Estimates for ideal, clean interfaces

crystal, method, remark, work of interfacial separation [J m-2]
orthorhombic BaCO₃(101) covered by cubic Si(100), surrogate r2SCAN+rVV10, -, 0.9
P63/mmc Co(10-10) on Fm-3m Rh2P(111), surrogate r2SCAN+rVV10, -, 2.83
MAX-phase Ti₂GaN(0001) covered by orthorhombic TiGe₂(010), surrogate r2SCAN+rVV10, -, 4.16
Im-3m Fe(110) on P6/mmm BaAg5(11-21), surrogate r2SCAN+rVV10, -, 2.31
Fm-3m ThSe(100) on C2/m Nb2Se(001), surrogate r2SCAN+rVV10, -, 1.17
hexagonal Co(101̄0) covered by tetragonal WSi₂(101), surrogate r2SCAN+rVV10, -, 4.12
rhombohedral LiRhO₂(0001) covered by rhombohedral ZnTiO₃(0001), surrogate r2SCAN+rVV10, -, 1.65
orthorhombic V₂B₃(111) covered by tetragonal TiAlN₂(001) [rock salt (100)], surrogate r2SCAN+rVV10, -, 3.22
orthorhombic PdS₂(001) covered by tetragonal Cu₂CdSnS₄(001), surrogate r2SCAN+rVV10, -, 0.46
cubic ZnSe(111)B covered by orthorhombic YGe(001), surrogate r2SCAN+rVV10, this method failed a lab check: work of separation, 1.46
rhombohedral LaCuO₂(112̄0) covered by tetragonal TiAl₃(101), surrogate r2SCAN+rVV10, this method failed a lab check: work of separation, 1.64
cubic BaF₂(110) covered by C15 YPt₂(110), surrogate r2SCAN+rVV10, this method failed a lab check: work of separation, 1.37
SiO₂(001) (I4̄2d) covered by cubic ZrN(100), surrogate r2SCAN+rVV10, this method failed a lab check: work of separation, 1.72
R-3m Ti5Al2C3(0001) on Pm-3m FeCo(110), surrogate r2SCAN+rVV10, -, 4.92
bcc W(111) covered by cubic HfB₁₂(111), surrogate r2SCAN+rVV10, -, 5.77
tetragonal NbAs(001) covered by hexagonal TiB₂(101̄2), surrogate r2SCAN+rVV10, -, 4.11